Estimated by a model fitted to DFT

[estimated DFT-HSE06] diamond cubic Si, (As_{Si}–O_{Si}) defect complex: binding energy (positive if bound) for As_{Si}• + O_{Si}× ⇌ (As_{Si}-O_{Si})• = 1.24 eV
[ML-DFT-HSE06] GaInO4Zn [P2/m, No. 10], (Sn_{In}–Zr_{Ga}) defect complex, ordered alloy phase: binding energy (positive if bound) for E_F = E_v + E_g/2 = -0.23 eV
[surrogate DFT-HSE06] wurtzite GaN [P63mc, No. 186], (B_{Ga}–Ti_{Ga}) defect complex: binding energy (positive if bound) for neutral defects = 0.15 eV
[estimated DFT-HSE06] beta-Ga2O3 [C2/m, No. 12], (Al_{Ga}–Si_{O}) defect complex (remark: shallow levels aren't counted): (0/-1) defect level below the bottom of the conduction band = 0.6 eV
[surrogate DFT-HSE06] tungstenite (S2W) [P63/mmc, No. 194], (Ge_{W}–Re_{W}) defect complex (remark: shallow levels aren't counted): (0/-1) defect level above the top of the valence band = 0.19 eV
[ML-DFT-HSE06] monoclinic ZrO2 [P21/c], F on O's site next to interstitial Co (remark: shallow levels aren't counted): (0/-1) defect level above the top of the valence band = 5.11 eV
[ML-estimated DFT-r2SCAN] F3Y [Pnma, No. 62], S_{i} diffusion, orthorhombic, 2- charge state: migration barrier = 1.11 eV
[ML-estimated DFT-HSE06] alpha-Al2O3 [R-3c], Mn on Al's site next to a vacancy of O (remark: shallow levels aren't counted): (+3/+2) defect level above the top of the valence band = 1.13 eV